# Output of a DFT surrogate for real and hypothetical materials

(10$\bar{1}$1) Ti$_{2}$BO surface [P6$_{3}$/mmc, no. 194] by ML-r²SCAN => surface energy γ 2.1 J/m2
Mn11Ge8 [Pnma], (203) surface by ML-r²SCAN => surface energy γ 1.2 J/m2
(20$\bar{1}$) C$_{3}$H$_{5}$N$_{9}$O$_{4}$ surface [P2$_{1}$/m, no. 11] by ML-r²SCAN+rVV10 => surface energy γ 0.2 J/m2
RbZnAlF6 [Imma], (110) surface by ML-r²SCAN => surface energy γ 0.6 J/m2